Surrogate-model predictions

Compound	Space group	System	Theory	Remark	Result
HfZrO4	Pc	Si replacing a Zr atom paired with interstitial H, an ordered alloy	ML-HSE06	shallow levels aren't counted	E_C − ε(+1/-1) 1.87 eV
zinc-blende GaP	F-43m	substitutional Li on the Ga sublattice paired with a F atom at an interstitial site	ML-estimated HSE06	shallow levels aren't counted	transition level below conduction band (-2/-3) 0.78 eV
zinc-blende SiGe	F-43m	nearest-neighbour configuration of one P atom in place of a host Si atom and a single Li interstitial, an ordered alloy	ML-estimated HSE06	shallow levels aren't counted	+2/0 level below the conduction band minimum 0.28 eV
hexagonal BN	-	nearest-neighbor pair of a H_i interstitial and Na on the B site	ML-HSE06	shallow levels aren't counted	transition level below conduction band (0/-1) 4.08 eV
monoclinic HfO2	-	Ca at a Hf site next to Ca on the Hf site	estimated HSE06	shallow levels aren't counted	ε(-1/-2) measured down from the conduction band edge 4.59 eV
hexagonal La2O3	-	nearest-neighbor pair of Ga on the La site and Cu at a La site	ML-predicted HSE06	shallow levels aren't counted	charge transition level (0/-1) below the conduction band minimum 3.71 eV
β-Ga2O3	-	nearest-neighbour pair of the Fe_Ga substitutional defect and C at a site normally held by Ga	ML-estimated HSE06	shallow levels aren't counted	E_C − ε(+3/+2) 4.09 eV
cubic Y2O3	Ia-3	O on the Y sublattice in the first coordination shell of Mn at an interstitial site	estimated HSE06	shallow levels aren't counted	+1/0 transition level relative to the CBM (downward) 3.05 eV
4H-SiC	-	Ga_C-Ni_i complex	surrogate HSE06	shallow levels aren't counted	+1/0 thermodynamic level below the CBM 2.04 eV
wurtzite AlN	-	substitutional La on the Al site next to a single Mn atom replacing Al	surrogate HSE06	shallow levels aren't counted	transition level below conduction band (+2/+1) 4.92 eV
alpha-Al2O3	R-3c	P on the Al site beside N replacing an O atom	ML-estimated HSE06	shallow levels aren't counted	charge transition level (+5/+3) below the conduction band minimum 7.69 eV
zinc-blende ZnSe	F-43m	Si on Zn's site next to W on Zn's site	surrogate HSE06	shallow levels aren't counted	transition level below conduction band (+3/+2) 1.57 eV
wurtzite ZnO	P63mc	Cu substituting for Zn with the Co_i defect as its nearest neighbour	surrogate HSE06	shallow levels aren't counted	ε(+2/+1) measured down from the conduction band edge 1.34 eV
diamond-cubic Ge	-	1NN complex of Al substituting for Ge with one Ru atom in place of a host Ge atom	surrogate HSE06	shallow levels aren't counted	+1/0 thermodynamic level below the CBM 0.21 eV
tetragonal SrTiO3	I4/mcm	La on Sr's site next to Nb on Sr's site	ML-HSE06	shallow levels aren't counted	+3/+2 level below the conduction band minimum 0.65 eV